Machine-learning estimates:

Calculations on HfMg2V8Se7O16 (P1) with ML-r2SCAN+U shifted to the HSE06 gap yield an estimated onset above band gap of 0.084 eV.
With ML-r2SCAN+rVV10 shifted to the HSE06 gap, we obtain for triclinic C₃₄H₂₂N₂P₆ (P-1, triclinic) an estimated onset above band gap of 0.068 eV.